ML-r2SCAN+rVV10 predicts that rhombohedral MoS2(0001) on top of tetragonal Si3Ge(112) [diamond structure (110)] (remark: this method failed a lab check) has an interfacial work of separation of 0.33 J m⁻².

ML-r2SCAN+rVV10 predicts that 91.3SnO2·8.7Ta2O5 glass (remark: a learned potential made the glass) has a Young's modulus E of 122 GPa.

ML-r²SCAN gives amorphous Ta48Ba25Ti16Nb11 oxide (remark: a learned potential made the glass) a total dielectric constant (electronic + ionic) of 18.0.

ML-r2SCAN+U predicts that a (110)-oriented surface of VCs3OF5 [I4mm, #107] (from the bulk band edges) has an ionization potential of 3.66 eV.

ML-r2SCAN+rVV10 gives Li6AcSb2P [Immm] an effective mass (holes) of 0.39 m0.

ML-PBEsol predicts that Ag5Cu2Ni6Co2 [P-3m1, #164] has a compression modulus of 167 GPa.

ML-r2SCAN+rVV10 predicts that cubic MgSe(100) on top of monoclinic Cu2SiS3(010) (remark: this method failed a lab check) has an interfacial work of separation of 0.63 J m⁻².

ML-r2SCAN+rVV10 gives Sn5Sc6Se [C2/m, #12] a formation energy from the elements of -0.87 eV atom⁻¹.